Learned estimates of DFT results for materials that may not exist (not calculations):

1. LaNiSiSn2 (space group P4/nmm): ML-r²SCAN shear modulus μ 42.1 GPa
2. Al0.8Ca0.2O1.02N0.25 gate dielectric on 4H-SiC: ML-r²SCAN with hybrid band edges (remark: a learned potential made the glass; this method failed a lab check) conduction band offset (Al0.8Ca0.2O1.02N0.25 relative to 4H-SiC) 0.60 eV
3. Ti4TaGe3 (space group I4/mcm): ML-PBEsol B_0 156 GPa
4. amorphous Nb22Sb9Te69: ML-r²SCAN+rVV10 (remark: a learned potential made the glass) volumetric mass density 5.68 g cm⁻³
5. (112) SrMn2P2 surface (space group I4/mmm): ML-r²SCAN ionisation energy 3.78 eV
6. Na2Li2ZrO4 (space group C2/m): ML-r²SCAN hole effective mass m_p* 2.67 m₀
7. Se16H15BrO3Ir (space group P-1): ML-HSE06 predicted E_g 1.09 eV
8. V3Y on top of SiO2: ML-r²SCAN (remark: a learned potential made the glass) unrelaxed W_sep 2.70 J/m^2